Rough figures, taken from calculations and perturbed at random

Compound	Space group	System	Theory	(-/+) defect level below the bottom of the conduction band [eV]
HfO2	Pca21	Ti on Hf's site next to a vacancy of O	approximate DFT-HSE06	2.1